ML-r2SCAN+rVV10 predicts that bilayer GeS2 (remark: this method failed a lab check) has a W_sep of 0.243 J/m².
ML-r2SCAN+rVV10 predicts that the PdCl2 bilayer (remark: this method failed a lab check) has a W_sep of 0.258 J/m².